Machine-learning estimates, not calculations

## P63/mmc Er(0001) on C2/m Ga4GeO8(001)
ML-predicted r²SCAN+rVV10 results
remark: this method failed a lab check: work of separation
interfacial work of separation: 3.81 J m-2